Estimated by a model fitted to DFT

According to estimated HSE06, the Cl-on-N substitution and interstitial Cr side by side in hexagonal GaN (remark: shallow levels aren't counted) has a +4/+3 ionization level above the VBM of 0.9 eV.
According to ML-estimated HSE06, the 1NN complex of the La_Ga substitutional defect with an interstitial Fe atom in CuAu-I ordered InGaAs2 [P-4m2] (an ordered alloy) (remark: shallow levels aren't counted) has a E(+1/0) − E_VBM of 0.57 eV.
At the ML-estimated HSE06 level, the 1NN complex of a single Zn atom replacing Zr with the Be_Zr substitutional defect in monoclinic ZrO2 [P21/c] (remark: shallow levels aren't counted) shows a transition level above valence band (+1/0) of 0.58 eV.
According to estimated HSE06, Lu on Hf's site next to interstitial N in monoclinic HfO2 (remark: shallow levels aren't counted) has a E(+1/0) − E_VBM of 2.24 eV.
According to ML-predicted HSE06, In on Sr's site next to K on Ti's site in tetragonal SrTiO3 [I4/mcm] (remark: shallow levels aren't counted) has a +2/0 level relative to the VBM of 0.84 eV.
According to ML-predicted HSE06, Be substituting for Al with P substituting for O as its nearest neighbour in sapphire (Al2O3) (remark: shallow levels aren't counted) has a transition level for +4/+2 relative to the VBM of 1.79 eV.
According to ML-predicted HSE, a vanadium interstitial paired with C-site Cl in 4H-silicon carbide (remark: shallow levels aren't counted) has a (1+/0) donor level above the valence band of 2.31 eV.
At the surrogate HSE06 level, Cl occupying one Sb site with the Sb vacancy as its nearest neighbour in zinc-blende GaSb (remark: shallow levels aren't counted) shows a +1/0 ionization level above the VBM of 0.51 eV.
At the surrogate HSE06 level, the Sr_Al-H_i complex in wurtzite AlN (remark: shallow levels aren't counted) shows a transition level above valence band (0/-2) of 4.19 eV.
According to surrogate HSE06, Ag replacing a Si atom next to a P atom occupying a Si site in Si-I (remark: shallow levels aren't counted) has a transition level above valence band (0/-1) of 0.85 eV.
At the ML-HSE06 level, the nearest-neighbour pair of P substituting for N and the Te_N substitutional defect in β-Si3N4 (remark: shallow levels aren't counted) shows a (+3/+2) level measured from the valence band maximum of 0.22 eV.
According to ML-predicted HSE06, the K_In-Y_In pair in bixbyite In2O3 (remark: shallow levels aren't counted) has a -1/-2 thermodynamic level (from VBM) of 1.1 eV.
According to ML-estimated HSE06, the Sr_La substitutional defect in the first coordination shell of an interstitial Cu atom in hexagonal La2O3 [P-3m1] (remark: shallow levels aren't counted) has a +1/0 thermodynamic level (from VBM) of 2.18 eV.
According to ML-HSE06, the Al vacancy adjacent to the Sc-on-Al substitution in B3 AlAs (remark: shallow levels aren't counted) has a 0/-1 ionization level above the VBM of 0.68 eV.
According to ML-predicted HSE06, interstitial Co next to interstitial Ga in β-Ga2O3 (remark: shallow levels aren't counted) has a transition level above valence band (+5/+4) of 1.87 eV.
At the ML-HSE06 level, O on the Zr sublattice and Ta at a site normally held by Hf on neighbouring sites in Hf0.5Zr0.5O2 in hafnia's polar orthorhombic form, with Hf and Zr in alternate (001) planes (remark: shallow levels aren't counted) shows a transition level for 0/-1 relative to the VBM of 3.05 eV.